Machine-learning estimates, not calculations

{"compound": "cubic Ge", "space_group": "No. 227", "system": "interstitial Mn diffusion, diamond-cubic, q=+2", "method": "ML-estimated r²SCAN", "migration barrier [eV]": 0.58}
{"compound": "cubic ZnTe", "space_group": "No. 216", "system": "interstitial Fe diffusion, zinc-blende, q=+3", "method": "ML-HSE06", "migration barrier [eV]": 0.79}
{"compound": "tetragonal SnO2", "space_group": "No. 136", "system": "S–vacancy pair moving on the O sublattice, rutile, q=0", "method": "ML-estimated r²SCAN", "migration barrier [eV]": 2.99}
{"compound": "tetragonal ordered In0.5Ga0.5As", "space_group": "No. 115", "system": "interstitial Sn diffusion, ordered zinc-blende, q=+1", "method": "ML-predicted r²SCAN", "migration barrier [eV]": 0.67}
{"compound": "monoclinic Ga2O3", "space_group": "No. 12", "system": "interstitial Lu diffusion, β-phase, q=+3", "method": "ML-predicted r²SCAN", "migration barrier [eV]": 1.24}
{"compound": "Al2O3", "space_group": "R-3c", "system": "W migration by the interstitial mechanism, corundum, charge 0", "method": "ML-estimated r²SCAN", "migration barrier [eV]": 2.57}
{"compound": "BAs", "space_group": "F-43m", "system": "C migration by the interstitial mechanism, zinc-blende, charge -1", "method": "ML-r²SCAN", "migration barrier [eV]": 1.26}
{"compound": "hexagonal SiC", "space_group": "No. 186", "system": "Zn–vacancy pair moving on the C sublattice, 4H, q=+2", "method": "ML-predicted r²SCAN", "migration barrier [eV]": 3.7}
{"compound": "cubic GaSb", "space_group": "No. 216", "system": "Ta–vacancy pair moving on the Ga sublattice, zinc-blende, q=+2", "method": "surrogate r²SCAN", "migration barrier [eV]": 1.86}
{"compound": "cubic In2O3", "space_group": "No. 206", "system": "interstitial W diffusion, bixbyite, q=+1", "method": "ML-estimated r²SCAN", "migration barrier [eV]": 1.47}
{"compound": "BN", "space_group": "F-43m", "system": "Ge migration by the interstitial mechanism, zinc-blende, charge 0", "method": "ML-predicted HSE06", "migration barrier [eV]": 1.77}
{"compound": "HfO2", "space_group": "P21/c", "system": "Cu migration by the interstitial mechanism, monoclinic, charge 0", "method": "ML-predicted HSE06", "migration barrier [eV]": 1.92}
{"compound": "cubic Y2O3", "space_group": "No. 206", "system": "Cl–vacancy pair moving on the O sublattice, bixbyite, q=+1", "method": "ML-estimated r²SCAN", "migration barrier [eV]": 2.51}
{"compound": "rhombohedral LaAlO3", "space_group": "No. 167", "system": "interstitial Mn diffusion, rhombohedral, q=+1", "method": "ML-predicted r²SCAN", "migration barrier [eV]": 1.47}
{"compound": "orthorhombic YF3", "space_group": "No. 62", "system": "interstitial Au diffusion, orthorhombic, q=-1", "method": "estimated r²SCAN", "migration barrier [eV]": 1.05}
{"compound": "MoS2", "space_group": "P63/mmc", "system": "Ru migration by the interstitial mechanism, bulk 2H, charge +1", "method": "ML-r²SCAN", "migration barrier [eV]": 1.17}
{"compound": "cubic CaF2", "space_group": "No. 225", "system": "interstitial Sc diffusion, fluorite-type, q=+3", "method": "ML-estimated r²SCAN", "migration barrier [eV]": 2.58}
{"compound": "cubic Sc2O3", "space_group": "No. 206", "system": "interstitial Ag diffusion, bixbyite, q=+2", "method": "estimated HSE06", "migration barrier [eV]": 1.5}
{"compound": "tetragonal TiO2", "space_group": "No. 141", "system": "interstitial F diffusion, anatase, q=-1", "method": "ML-estimated r²SCAN", "migration barrier [eV]": 0.61}
{"compound": "cubic Y3Al5O12", "space_group": "No. 230", "system": "interstitial vanadium diffusion, garnet, q=+5", "method": "estimated r²SCAN", "migration barrier [eV]": 1.36}
{"compound": "tetragonal ZrO2", "space_group": "No. 137", "system": "interstitial S diffusion, tetragonal, q=-2", "method": "surrogate r²SCAN", "migration barrier [eV]": 1.26}
{"compound": "hexagonal AlN", "space_group": "No. 186", "system": "interstitial Ga diffusion, wurtzite, q=-1", "method": "ML-predicted r²SCAN", "migration barrier [eV]": 1.2}
{"compound": "orthorhombic Si2N2O", "space_group": "No. 36", "system": "C–vacancy pair moving on the N sublattice, orthorhombic, q=+2", "method": "estimated r²SCAN", "migration barrier [eV]": 3.95}
{"compound": "cubic Ta", "space_group": "No. 229", "system": "In–vacancy pair moving on the Ta sublattice, bcc", "method": "ML-r²SCAN", "migration barrier [eV]": 0.98}